Machine-learning estimates, not calculations

According to ML-HSE06, Pt_i in the 0 charge state in YOF (space group R-3m) (rhombohedral) has a migration barrier of 1.44 eV.

According to estimated r2SCAN, Te in interstitial configuration in the -2 charge state in AlAs (space group F-43m) (zinc-blende) has a migration barrier of 1.32 eV.

According to estimated r2SCAN, B interstitial in charge state +1 in InGaZnO4 (space group P2/m) (ordered crystalline) has a diffusion barrier of 1.28 eV.

According to estimated HSE06, Pt migration by the interstitial mechanism in C (space group Fd-3m) (diamond-cubic, charge +1) has a migration barrier of 3.69 eV.

According to surrogate HSE06, Ta migration by the interstitial mechanism in ZnS (space group F-43m) (zinc-blende, charge +2) has a migration barrier of 1.33 eV.

According to surrogate HSE06, Al migration by the interstitial mechanism in ZrO2 (space group P21/c) (monoclinic, charge +1) has a migration barrier of 2.47 eV.

At the estimated r2SCAN level, Au_int with charge +1 in GaP (space group F-43m) (zinc-blende) shows a migration energy of 0.52 eV.

At the ML-r2SCAN level, W on interstitial sites in charge state 0 in HfO2 (space group Pca21) (polar orthorhombic) shows a migration energy of 2.27 eV.

At the ML-predicted HSE06 level, the +3 state of interstitial As in SrTiO3 (space group I4/mcm) (tetragonal) shows an energy barrier for diffusion (excluding formation) of 1.75 eV.

At the surrogate r2SCAN level, Au in interstitial configuration in charge state +1 in CdTe (space group F-43m) (zinc-blende) shows a migration barrier of 0.48 eV.

According to surrogate r2SCAN, Na substituting Y and migrating via a Y vacancy in charge state -5 in bixbyite Y2O3 has a hopping barrier for long-range diffusion of 2.3 eV.

According to surrogate HSE06, beryllium migration by the interstitial mechanism in YF3 (space group Pnma) (orthorhombic, charge +2) has a rate-limiting migration barrier of 1.01 eV.

According to ML-r2SCAN, C interstitial with charge +2 in zinc-blende GaAs has a diffusion barrier of 1 eV.

According to ML-predicted r2SCAN, interstitially diffusing Te in charge state +2 in hafnon, HfSiO4 has a migration barrier of 0.9 eV.

At the ML-estimated r2SCAN level, selenium migration by the vacancy mechanism in Ga2O3 (space group C2/m) (β-phase, on O's site, paired with a vacancy of O, charge 0) shows an energy barrier for diffusion (excluding formation) of 3.75 eV.

According to ML-r2SCAN, the Pd_Ti–V_Ti complex in rock-salt TiC has a migration barrier of 4.73 eV.

According to ML-r2SCAN, the In interstitial with charge +3 in ZnO (wurtzite) has an energy barrier for diffusion (excluding formation) of 1.12 eV.

According to ML-estimated r2SCAN, Cr in interstitial configuration in charge state +1 in BN (space group F-43m) (zinc-blende) has a rate-limiting migration barrier of 1.99 eV.

At the ML-r2SCAN level, Mo_Al with a neighbouring V_Al, q = -3 in AlN (wurtzite) shows a migration enthalpy of 2.88 eV.

According to ML-predicted r2SCAN, interstitial Mo atoms [+4] in GeO2 (rutile) has a diffusion barrier of 1.79 eV.

At the estimated r2SCAN level, vacancy-mediated C_O (V_O partner) in charge state 0 in ZrSiO4 (zircon-type) shows a diffusion barrier of 2.22 eV.

According to ML-predicted r2SCAN, the interstitial Ba atom in the +2 charge state in 3C-SiC has a rate-limiting migration barrier of 2.24 eV.

At the ML-predicted HSE level, interstitial vanadium diffusion in ZnTe (space group F-43m) (zinc-blende, +3 charge state) shows a migration barrier of 1.28 eV.

At the estimated r2SCAN level, diffusing Zr interstitials with charge 0 in BAs (space group F-43m) (zinc-blende) shows a migration barrier of 2.67 eV.

According to estimated r2SCAN, In migration by the interstitial mechanism in Y3Al5O12 (space group Ia-3d) (garnet, charge +3) has a kinetic barrier to long-range diffusion of 1.06 eV.

At the surrogate r2SCAN level, Ga migration by the interstitial mechanism in ZnSe (space group F-43m) (zinc-blende, charge +3) shows a migration energy of 1.24 eV.

At the ML-predicted r2SCAN level, La interstitial in the +3 charge state in litharge-type SnO shows a migration barrier of 1.12 eV.

At the ML-predicted r2SCAN level, Ge in interstitial configuration carrying total charge 0 in SnO2 (space group P42/mnm) (rutile) shows a rate-limiting migration barrier of 0.62 eV.

According to ML-predicted r2SCAN, Mo_i in charge state +1 in orthorhombic Si2N2O has a kinetic barrier to long-range diffusion of 0.53 eV.

At the ML-predicted r2SCAN level, the +2 state of interstitial Sn atoms in θ-Al2O3 shows a migration enthalpy of 1.23 eV.

According to ML-HSE06, Ge migration by the interstitial mechanism in LaAlO3 (space group R-3c) (rhombohedral, charge +4) has a diffusion barrier of 1.85 eV.

At the estimated r2SCAN level, the Be interstitial in the 0 charge state in bulk 2H-MoS2 shows an energy barrier for diffusion (excluding formation) of 1.01 eV.